Neural-network predictions for possibly hypothetical materials (not simulated directly):

formula  space group  theory  result
Mn2Pd3V2  C2/m  ML-r2SCAN meta-GGA  volume dependence of the magnetic moment, ∂ln m/∂ln V 0.85
M-YbTaO4  -  ML-r2SCAN meta-GGA  Ranganathan–Ostoja-Starzewski anisotropy index 0.61
KClO4  I41/a  ML-r2SCAN meta-GGA  amorphous limit of the lattice thermal conductivity 0.763 W/(m·K)
Mg6Si5Mo4O22  I4/mmm  ML-r2SCAN meta-GGA  saturation magnetization 0.003 T
HfGeAs2  P-6m2  ML-r2SCAN meta-GGA  mean ε2 over 800–2500 nm (interband only, no Drude term) 18.1
Hf4AlTe9W2Se3  P1  ML-r²SCAN+rVV10  cohesive energy Ec 4.88 eV/atom
CsCO2N5  C2/c  ML-r2SCAN meta-GGA  electron Fröhlich coupling constant 17.3
Eu3Er4Si2Ni2  P-3m1  ML-r2SCAN meta-GGA  interband ε2 at 1.5 eV 19.0
RaLaFeSnO6  Immm  ML-r²SCAN+U and HSE06  IR intensity summed over all modes 9546 km/mol
VNi2Ga5  I4/mmm  ML-r2SCAN meta-GGA  spin polarization at EF 3 %
Si4PtIr5  P4/mmm  ML-r2SCAN meta-GGA  DOS at the Fermi level (SOC included) 0.349 per eV per atom
Pd5CuAl6  Cmmm  ML-r2SCAN meta-GGA  interband ε2 at 2 eV 2.44